compound, space group, functional, result
HPd3Sn(100), Pm-3m, an ML model of the study of adsorption in HSE06 (starting from r²SCAN's structures), E_ads of CO (HSE06) -0.93 eV
BaCuGe3(001), Cmcm, ML-RPBE, DFT-RPBE adsorption energy E_ads of H -0.09 eV